Surrogate-model predictions

Q: What does surrogate r2SCAN+rVV10 give for I41/amd TiO2(101) on Fd-3m MgSc2S4(110)?
A: The ideal work of separation (W_sep) is 0.8 J m⁻².

Q: What does surrogate r2SCAN+rVV10 give for LaCd(100)/germanium(110) (remark: this method failed a lab check: work of separation)?
A: The ideal work of separation (W_sep) is 2.73 J m⁻².

Task: estimate the surrogate r2SCAN+rVV10 result for I4/mcm Ni2B(101) on I41md NbP(103).
Answer: ideal work of separation (W_sep) 3.27 J m⁻²

Q: What does surrogate r2SCAN+rVV10 give for P21/m TaS3(10-2) on I41/amd Sn(101)?
A: The ideal work of separation (W_sep) is 0.34 J m⁻².

Task: estimate the surrogate r2SCAN+rVV10 result for tantalum(110)/platinum manganese (001).
Answer: ideal work of separation (W_sep) 4.66 J m⁻²

Task: estimate the surrogate r2SCAN+rVV10 result for Cmcm NiB(010) on Fm-3m Pb(100).
Answer: ideal work of separation (W_sep) 1.7 J m⁻²

Q: What does surrogate r2SCAN+rVV10 give for zirconium disilicide (010)/germanium monosulfide (100) (remark: this method failed a lab check: work of separation)?
A: The ideal work of separation (W_sep) is 1.95 J m⁻².

Task: estimate the surrogate r2SCAN+rVV10 result for Pnnm RuSb2(010) on Fddd SrN6(011).
Answer: ideal work of separation (W_sep) 0.57 J m⁻²

Q: What does surrogate r2SCAN+rVV10 give for tantalum phosphide (001)/rhenium(10-10)?
A: The ideal work of separation (W_sep) is 5.59 J m⁻².

Task: estimate the surrogate r2SCAN+rVV10 result for gold(100)/gallium arsenide (100) (remark: this method failed a lab check: work of separation).
Answer: ideal work of separation (W_sep) 1.62 J m⁻²

Q: What does surrogate r2SCAN+rVV10 give for tin(100)/thallium(III) fluoride (010) (remark: this method failed a lab check: work of separation)?
A: The ideal work of separation (W_sep) is 2.45 J m⁻².

Task: estimate the surrogate r2SCAN+rVV10 result for Fm-3m Au(111) on R-3 BaSnF6(01-12) (remark: this method failed a lab check: work of separation).
Answer: ideal work of separation (W_sep) 0.36 J m⁻²

Task: estimate the surrogate r2SCAN+rVV10 result for niobium-germanium(100)/scandium oxide (100) (remark: this method failed a lab check: work of separation).
Answer: ideal work of separation (W_sep) 1.94 J m⁻²

Task: estimate the surrogate r2SCAN+rVV10 result for scandium nitride (100)/thallium antimony telluride (10-14).
Answer: ideal work of separation (W_sep) 0.6 J m⁻²

Q: What does surrogate r2SCAN+rVV10 give for P6/mmm ThIr5(11-21) on Cmcm Nb2B3(010)?
A: The ideal work of separation (W_sep) is 4.98 J m⁻².

Task: estimate the surrogate r2SCAN+rVV10 result for Ti3Se4(10-10)/tantalum hemicarbide (01-11).
Answer: ideal work of separation (W_sep) 1.93 J m⁻²

Q: What does surrogate r2SCAN+rVV10 give for SrAg5(0001)/AlTi4N3(0001)?
A: The ideal work of separation (W_sep) is 3.07 J m⁻².

Q: What does surrogate r2SCAN+rVV10 give for NbRh3(100)/InGa3N4(010) [wurtzite (11-20)] (remark: this method failed a lab check: work of separation)?
A: The ideal work of separation (W_sep) is 4.01 J m⁻².

Q: What does surrogate r2SCAN+rVV10 give for Im-3m Mo(100) on Pm-3n Nb3Au(110)?
A: The ideal work of separation (W_sep) is 4.84 J m⁻².

Task: estimate the surrogate r2SCAN+rVV10 result for Nb3Al2C(100)/hafnium disilicide (010).
Answer: ideal work of separation (W_sep) 3.79 J m⁻²

Task: estimate the surrogate r2SCAN+rVV10 result for Sc(0001) on ZrO2(101) (tetragonal zirconia structure) (remark: this method failed a lab check: a work of adhesion's change between two substrates).
Answer: separation work 2.3 J m⁻²

Task: estimate the surrogate r2SCAN+rVV10 result for titanium trialuminide (001)/NdRhO3(001) (remark: this method failed a lab check: work of separation).
Answer: ideal work of separation (W_sep) 4.2 J m⁻²

Task: estimate the surrogate r2SCAN+rVV10 result for Si3Ge(110) [diamond structure (100)]/ruthenium disulfide (100).
Answer: ideal work of separation (W_sep) 2.15 J m⁻²

Task: estimate the surrogate r2SCAN+rVV10 result for Pnma YCuS2(100) on P4/nmm SnO(001).
Answer: ideal work of separation (W_sep) 0.45 J m⁻²